Task: estimate the ML-r2SCAN result for monoclinic C10H12BrNO2 (P21).
Answer: optical dielectric constant calculated with r2SCAN 2.76

Task: estimate the ML-r2SCAN result for Sr6Sc2La4O15 (Amm2).
Answer: high-frequency dielectric constant 3.93

Task: estimate the ML-r2SCAN result for SrLiSbAs2 (P21/c).
Answer: optical dielectric constant calculated with r2SCAN 11.2

Q: What does ML-HSE06 give for Sr2MnGe2O7 (P-421m)?
A: The high-frequency dielectric constant is 2.92.

Q: What does ML-HSE06 give for cubic LaCu3Fe4O12 (Im-3)?
A: The high-frequency dielectric constant is 7.60.

Q: What does ML-HSE06 give for triclinic C14H4S12 (P-1)?
A: The high-frequency dielectric constant is 4.06.

Task: estimate the ML-HSE06 result for monoclinic CuSc3O5 (P21/m).
Answer: high-frequency dielectric constant 4.25

Task: estimate the ML-HSE06 result for monoclinic Pr3Si2S8Br (C2/c).
Answer: high-frequency dielectric constant 5.42

Task: estimate the ML-HSE06 result for monoclinic TmTiO3Cl (C2/m).
Answer: high-frequency dielectric constant 4.01

Task: estimate the ML-PBE0 result for CaSn3O4 (P-62c).
Answer: high-frequency dielectric constant 5.58

Task: estimate the ML-r2SCAN+U+rVV10 and HSE06 result for tetragonal Ba3VO5 (I4/mcm).
Answer: high-frequency dielectric constant 3.80

Q: What does ML-r2SCAN give for orthorhombic LaInO3 (Pnma)?
A: The high-frequency dielectric constant is 4.51.

Task: estimate the ML-HSE06 result for tetragonal AgBiW2O8 (I-4).
Answer: high-frequency dielectric constant 4.69

Task: estimate the ML-r2SCAN result for orthorhombic KSb3O4Br2 (Amm2).
Answer: optical dielectric constant calculated with r2SCAN 5.00

Task: estimate the ML-r2SCAN result for orthorhombic Ir2OsTe6 (Pnma).
Answer: optical dielectric constant calculated with r2SCAN 18.2

Task: estimate the ML-HSE06 result for monoclinic Mg2CaTa2O8 (C2/c).
Answer: high-frequency dielectric constant 3.50